Estimated by a model fitted to DFT

I41md NbAs(001) on Pnnm CuSe2(101) by estimated r²SCAN+rVV10 -> work of separation W_sep 3.69 J m-2
ZrSi2(010) [Cmcm]/FeNi3(110) [Pm-3m] interface by estimated r²SCAN+rVV10 -> work of separation W_sep 5.23 J m-2
Pnma Co2Si(101) on P-3m1 La2O2Se(0001) by estimated r²SCAN+rVV10 (remark: this method failed a lab check: work of separation) -> work of separation W_sep 1.67 J m-2
NbP(101) [I41md]/RuO2(100) [P42/mnm] interface by estimated r²SCAN+rVV10 -> work of separation W_sep 3.76 J m-2
SiTe2(0001) [P-3m1]/Ag3AsS4(010) [Pmn21] interface by estimated r²SCAN+rVV10 (remark: this method failed a lab check: work of separation) -> work of separation W_sep 0.33 J m-2
AgMg(110)/SrO(001) by estimated r²SCAN+rVV10 (remark: this method failed a lab check: a work of adhesion's change between two substrates) -> work of separation W_sep 0.7 J m-2
Ta2GaC(0001) [P63/mmc]/AlTi4N3(0001) [P63/mmc] interface by estimated r²SCAN+rVV10 -> work of separation W_sep 6.12 J m-2
Nb3Pt(110) [Pm-3n]/GeTe(110) [Fm-3m] interface by estimated r²SCAN+rVV10 (remark: this method failed a lab check: work of separation) -> work of separation W_sep 3.01 J m-2